Estimates, from a fitted model

For each compound: ML-estimated band-gap energy [eV]; ML-estimated ion-clamped dielectric constant; ML-estimated melting point [K]; ML-estimated formation energy [eV per atom]; ML-estimated bulk modulus [GPa]
Cu2GeSe2.6S0.4 | 1.01 11.5 960 -0.30 67
Au0.92Fe0.08SeBr | 1.48 7.5 610 -0.17 21.2
Ce2Sm6Ni3O16 | 2.27 4.71 2000 -3.20 154
Y3AlS6 | 3.09 5.6 1700 -2.13 75
Mn2SiBr2O3 | 4.98 3.33 1300 -2.12 49.9
Y5O2I9 | 2.89 4.72 1200 -2.09 24.5
Ca2CuOsO6 | 0.39 9.1 1500 -2.05 152
K2Zn3Si2S8 | 3.81 4.26 1100 -1.14 29.2